Estimates for ideal, clean interfaces

[ML-estimated r2SCAN+rVV10] Pnma BaCu2S2(101)/P63/mmc YSF(0001): ideal work of separation = 1.2 J m⁻²
[ML-estimated r2SCAN+rVV10] Im-3m Cr(100)/Im-3m Nb(100): ideal work of separation = 3.4 J m⁻²
[ML-estimated r2SCAN+rVV10] I4/mcm Ta2B(001) on Pnma ZrGe(110): ideal work of separation = 3.2 J m⁻²
[ML-estimated r2SCAN+rVV10] P6/mmm HfB2(0001)/I-4 Zr3Te(110): ideal work of separation = 7.2 J m⁻²
[ML-estimated r2SCAN+rVV10] C2/m Ni3Sn4(100)/Fm-3m Cu(110): ideal work of separation = 2.7 J m⁻²
[ML-estimated r2SCAN+rVV10] Fm-3m Ir2P(110)/Pm-3m TiRu(110): ideal work of separation = 4.8 J m⁻²
[ML-estimated r2SCAN+rVV10] P63/mcm Ta5N6(0001) on P63/mmc MoTe2(0001) (remark: this method failed a lab check: work of separation): ideal work of separation = 1.3 J m⁻²
[ML-estimated r2SCAN+rVV10] P63/mmc NiSb(0001)/Pnma NiGe(101): ideal work of separation = 3.2 J m⁻²
[ML-estimated r2SCAN+rVV10] Cu(111) on N-ended TaN(11−21) (ε-TaN structure) (remark: this method has passed no lab check, and failed one on pairs that react): ideal work of separation = 2.4 J m⁻²
[ML-estimated r2SCAN+rVV10] I41/amd ScVO4(100)/Fm-3m GeTe(110): ideal work of separation = 0.5 J m⁻²
[ML-estimated r2SCAN+rVV10] Fd-3m YRh2(111)/P21/c Pd7Se2(100): ideal work of separation = 3.8 J m⁻²
[ML-estimated r2SCAN+rVV10] R-3m NaLuS2(0001) on R-3m RbHoO2(10-14): ideal work of separation = 0.7 J m⁻²
[ML-estimated r2SCAN+rVV10] I4/mmm Pt2Si(112)/Pnma K2SO4(100) (remark: this method failed a lab check: work of separation): ideal work of separation = 0.3 J m⁻²
[ML-estimated r2SCAN+rVV10] Ta2O5(110) with an Al3Sc(111) overlayer (remark: this method failed a lab check: a work of adhesion's change between two substrates): ideal work of separation = 1.3 J m⁻²
[ML-estimated r2SCAN+rVV10] P-4m2 InGaAs2(112) [zincblende (110)] on Pm-3m KMgF3(100): ideal work of separation = 0.3 J m⁻²
[ML-estimated r2SCAN+rVV10] P-6m2 WC(11-20) on Pm-3m Sr3BiN(110) (remark: this method failed a lab check: work of separation): ideal work of separation = 1.6 J m⁻²
[ML-estimated r2SCAN+rVV10] Fm-3m Co2MnSi(111) on R-3c Ni3C(01-12): ideal work of separation = 4.4 J m⁻²
[ML-estimated r2SCAN+rVV10] Pm-3m TmIn3(100)/Pmn21 Te2SO7(010) (remark: this method failed a lab check: work of separation): ideal work of separation = 1.2 J m⁻²
[ML-estimated r2SCAN+rVV10] P4/mbm Mo3B2(201)/R-3m CuAlO2(01-12) (remark: this method failed a lab check: work of separation): ideal work of separation = 1.6 J m⁻²
[ML-estimated r2SCAN+rVV10] P6/mmm YSi2(10-11) on Cmcm Pd3Te2(021): ideal work of separation = 2 J m⁻²
[ML-estimated r2SCAN+rVV10] PbWO4(001) with a K(110) overlayer (remark: this method failed a lab check: a work of adhesion's change between two substrates): ideal work of separation = 0.9 J m⁻²
[ML-estimated r2SCAN+rVV10] I4/mmm SrGa4(112)/F-43m ScNiSb(110) (remark: this method failed a lab check: work of separation): ideal work of separation = 1.8 J m⁻²
[ML-estimated r2SCAN+rVV10] C2/c Pd5B2(100) on R-3m MgB9N(0001) (remark: this method failed a lab check: work of separation): ideal work of separation = 3 J m⁻²
[ML-estimated r2SCAN+rVV10] Cmcm Pd3Te2(010)/F-43m CdTe(110) (remark: this method failed a lab check: work of separation): ideal work of separation = 0.8 J m⁻²
[ML-estimated r2SCAN+rVV10] Pnma LaAsTe(001)/P-4m2 AlGaAs2(112) [zincblende (110)]: ideal work of separation = 0.6 J m⁻²
[ML-estimated r2SCAN+rVV10] I41/amd LuVO4(100)/I4/mmm Ba2ZnN2(101): ideal work of separation = 0.6 J m⁻²
[ML-estimated r2SCAN+rVV10] AlN(10−10) with a CuZn(110) overlayer (remark: this method failed its lab check): ideal work of separation = 1.9 J m⁻²
[ML-estimated r2SCAN+rVV10] Pmmn CuTe(001)/Fm-3m Pd(100): ideal work of separation = 1.9 J m⁻²
[ML-estimated r2SCAN+rVV10] Pm-3m NdHg(111)/C2/c Nb2O5(100) (remark: this method failed a lab check: work of separation): ideal work of separation = 1.9 J m⁻²
[ML-estimated r2SCAN+rVV10] P6/mmm SrPd5(10-10) on P63/mmc Cd(10-10): ideal work of separation = 3.1 J m⁻²
[ML-estimated r2SCAN+rVV10] Mo2N(001) with a Pt(001) overlayer (remark: this method has passed no lab check, and failed one on pairs that react): ideal work of separation = 4.2 J m⁻²
[ML-estimated r2SCAN+rVV10] R-3m MgCN2(11-20) on I41/a BaMoO4(101): ideal work of separation = 0.8 J m⁻²